Surrogate-model predictions

* Fm-3m PrH2(111) on I41/a CaWO4(101): ML-predicted r2SCAN+rVV10 (remark: this method failed a lab check: work of separation) work of separation 0.74 J/m²
* Bi₂Te₃(0001)/Er₂O₂Se(0001): ML-predicted r2SCAN+rVV10 work of separation 0.29 J/m²
* Ni(111) on a NaTaO₃(120) (orthorhombic perovskite type) substrate: ML-predicted r2SCAN+rVV10 (remark: this method failed a lab check: a work of adhesion's change between two substrates) work of separation 1.12 J/m²
* Ti₃AlN(110)/OsSi(110): ML-predicted r2SCAN+rVV10 (remark: this method failed a lab check: work of separation) work of separation 5.1 J/m²
* Al(001) on Ca-ended CaSnO3(010) (orthorhombic perovskite structure): ML-predicted r2SCAN+rVV10 (remark: this method failed a lab check: a work of adhesion's change between two substrates) work of separation 1.4 J/m²
* Na(110) on an In₂O₃(0001) (corundum structure) substrate: ML-predicted r2SCAN+rVV10 (remark: this method failed a lab check: a work of adhesion's change between two substrates) work of separation 1.67 J/m²
* ZnGeN₂(010)/YTaO₄(001): ML-predicted r2SCAN+rVV10 work of separation 2.38 J/m²
* TiB(101)/IrO₂(110): ML-predicted r2SCAN+rVV10 work of separation 5.61 J/m²
* Bi(01-12)/LaZn₅(11-21): ML-predicted r2SCAN+rVV10 work of separation 1.71 J/m²
* LaCd(100)/CoGe(100): ML-predicted r2SCAN+rVV10 work of separation 3.08 J/m²
* Si₂CN₄(100)/Ca₂SiO₄(100): ML-predicted r2SCAN+rVV10 work of separation 1.19 J/m²
* Fm-3m HfO2(111) on P-3m1 La2O3(01-11): ML-predicted r2SCAN+rVV10 work of separation 1.04 J/m²
* Be(0001) on a SiC(10−10) (4H structure) substrate: ML-predicted r2SCAN+rVV10 (remark: this method failed its lab check) work of separation 2.69 J/m²
* Ag(110)/HfTe₂(0001): ML-predicted r2SCAN+rVV10 work of separation 0.85 J/m²
* NbRu(101)/Ta₃B₂(110): ML-predicted r2SCAN+rVV10 work of separation 5.98 J/m²
* Cmcm ZrTe5(010) on Fm-3m Tl2PtCl6(111): ML-predicted r2SCAN+rVV10 (remark: this method failed a lab check: work of separation) work of separation 0.2 J/m²